Approximate values: calculated results with some random noise added.

Based on approximate hybrid DFT (HSE06), the Em (3D) for migration of the Ga_Ca–V_Ca pair in CaF₂ (Fm-3m, no. 225, fluorite-type, q = -1) is estimated at about 1.5 eV.
Turning to the gallium–scandium complex (GaMg–ScMg) in MgO (Fm-3m, no. 225), the approximate hybrid DFT (HSE06) binding energy (neutral pair from neutral constituents, positive = bound) amounts to 0.91 eV.
In this work, the Em (3D) for arsenic hopping between interstitial positions in ZnS (F-43m, no. 216, zinc-blende, q = -1) at the approximate DFT (r2SCAN) level is 0.9 eV.
Question: For the nitrogen–yttrium complex (NO–YHf) in HfZrO₄ (Pc, no. 7, an ordered alloy) (remark: N_O–Y_Hf(+1) is lower with its parts further apart), what is the ε(+1/0) − Ev in approximate PBE0? Answer: about 1.9 eV.
Estimated ε(+2/+1) − Ev for the arsenic–carbon complex (AsN–CN) in wurtzite GaN (P6₃mc, no. 186) (approximate hybrid DFT (HSE06)): about 0.53 eV.
For reference, the approximate hybrid DFT (HSE06) binding energy (neutral pair from neutral constituents, positive = bound) for the carbon–fluorine complex (C_O–Fᵢ) in quartz (SiO₂) (P3₂21, no. 154) (remark: C_O–F_i can rearrange into a lower defect; F_i can rearrange into a lower defect) is about 4.66 eV.
Turning to a MoTi gate electrode on amorphous HfO₂ (remark: a learned potential made the glass), the approximate DFT (r2SCAN) unrelaxed work of separation amounts to 4.05 J/m^2.
For reference, the approximate r2SCAN+rVV10 with HSE06 band edges valence band offset Ev(BaZnF₄) − Ev(ZnAs) for Cmc21 BaZnF4(110) on Pbca ZnAs(010) is -4.16 eV.
In the approximate hybrid DFT (HSE06) description of the beryllium–silicon complex (BeAl–SiAl) in zinc-blende AlAs, the binding energy (EF at midgap, positive = bound) is 0.6 eV.
Estimated dopant energy on the N sublattice deep inside In₀.₂₅Ga₀.₇₅N, relative to the primary interface site for bismuth substituted for nitrogen at the interface of In₀.₂₅Ga₀.₇₅N grown on GaN(0001) (2.85×10¹⁴ per cm²) (approximate DFT (r2SCAN)): 0.1 eV.
